Estimated by a model fitted to DFT

With estimated r2SCAN+rVV10, we obtain for HfC(100)/Ba2ZrS4(001) (remark: this method failed a lab check: work of separation) a work of separation of 0.72 J/m².